Formula  Space group  Case  Theory  Remark  Result
Mg2AlZnPd2Rh2  P4mm  -  ML-r2SCAN  -  plasma energy ħω_p 5.13 eV
AgNbO3/PbHf0.25Sn0.75O3 heterojunction on a (001) LaAl0.5Ga0.5O3 substrate  -  -  an ML model of a dielectric-dependent hybrid with spin–orbit coupling  this method failed a lab check  VBO (AgNbO3 relative to PbHf0.25Sn0.75O3) 0.31 eV
GeN4SnZn2  Pc  -  ML-r2SCAN+rVV10  -  estimated band gap E_g 1.30 eV
Al2BaGeS6  P1  -  ML-HSE06  -  electronic dielectric constant 4.73
orthorhombic P2O5(100)/tetragonal ZnGeP2(110) heterostructure  -  -  ML-r2SCAN+rVV10 with HSE06 band edges  -  VBO (P2O5 relative to ZnGeP2) -5.87 eV
CdGa4Sb4Se  R3m  Al substitutional on Sb, in the growth that favours it most  ML-r2SCAN+rVV10 with HSE06 band edges  further charges may be stable  formation energy with the Fermi level at midgap 1.13 eV
In5RbS8  C2/m  -  ML-r2SCAN  -  shear modulus of elasticity 19.1 GPa
Li3GaS3  Pnma  F on S's site  ML-r2SCAN with HSE06 band edges  further charges may be stable  acceptor ionization energy (-1/0) 2.71 eV
H5Mn2NO8Te8  P-1  -  ML-r2SCAN+rVV10  -  E_form -0.83 eV atom⁻¹
GaSb/Cd0.8125Mg0.1875Se heterojunction on a (001) Zn0.125Cd0.875Se substrate  -  -  ML-HSE06 with spin–orbit coupling  this method failed a lab check  CBO (Cd0.8125Mg0.1875Se relative to GaSb) -0.56 eV
tetragonal Sn(101)/orthorhombic SrBi2Ta2O9(100)  -  -  ML-r2SCAN+rVV10  this method failed a lab check  work of separation per unit area 0.94 J m⁻²
amorphous Al45Si30B25 oxynitride with 21% N  -  -  ML-r2SCAN with HSE06's shift  a learned potential made the glass; this method failed a lab check  estimated Tauc gap energy E_T 5.65 eV